According to ML-r²SCANh, TlBaTiPO6 (R3m) has a static dielectric constant of 27.5.
According to ML-r²SCAN+rVV10, glassy Sn$_{53}$S$_{24}$Ga$_{18}$Ge$_{5}$ (remark: a learned potential made the glass) has a density of 5.23 g/cm³.